At the ML-r²SCAN level, amorphous Sr48As44Ti8 oxide (remark: a learned potential made the glass) shows a form. energy of -2.7 eV/atom.